Estimated by a model fitted to DFT

{"formula": "face-centered cubic Pd (100) deposited on cubic YB12 (110)", "xc": "ML-predicted r²SCAN+rVV10", "work of separation W_sep [J m-2]": 4.09}
{"formula": "antifluorite Rh2P (110) deposited on rhombohedral Ni3S2 (10-11)", "xc": "ML-predicted r²SCAN+rVV10", "work of separation W_sep [J m-2]": 1.88}
{"formula": "Cmcm NbB(010) on R-3m Ti8C5(0001)", "xc": "ML-predicted r²SCAN+rVV10", "work of separation W_sep [J m-2]": 5.06}
{"formula": "Fm-3m Pt(111) on I41/amd YSi2(001)", "xc": "ML-predicted r²SCAN+rVV10", "work of separation W_sep [J m-2]": 4.05}
{"formula": "β-Co (110) deposited on body-centered cubic V (110)", "xc": "ML-predicted r²SCAN+rVV10", "work of separation W_sep [J m-2]": 5.6}
{"formula": "Im-3m Nb(110) on I4/mcm Zr2Si(211)", "xc": "ML-predicted r²SCAN+rVV10", "work of separation W_sep [J m-2]": 4.1}
{"formula": "α-Ti3SiC2 (0001) deposited on face-centered cubic Rh (111)", "xc": "ML-predicted r²SCAN+rVV10", "work of separation W_sep [J m-2]": 5.98}
{"formula": "Im-3m Ta(100) on I41/amd BaCu2O2(101)", "xc": "ML-predicted r²SCAN+rVV10", "remark": "this method failed a lab check: work of separation", "work of separation W_sep [J m-2]": 1.77}
{"formula": "CsCl-type YAg (100) deposited on cubic Mg3NF3 (100)", "xc": "ML-predicted r²SCAN+rVV10", "remark": "this method failed a lab check: work of separation", "work of separation W_sep [J m-2]": 1.21}
{"formula": "tetragonal TiAl (101) deposited on B2 NdZn (111)", "xc": "ML-predicted r²SCAN+rVV10", "work of separation W_sep [J m-2]": 2.63}
{"formula": "trigonal Ag2F (10-10) deposited on cubic MgAu (111)", "xc": "ML-predicted r²SCAN+rVV10", "work of separation W_sep [J m-2]": 2.6}
{"formula": "SnO (001)/Ga (010) interface", "xc": "ML-predicted r²SCAN+rVV10", "remark": "this method failed a lab check: a work of adhesion's change between two substrates", "work of separation W_sep [J m-2]": 0.4}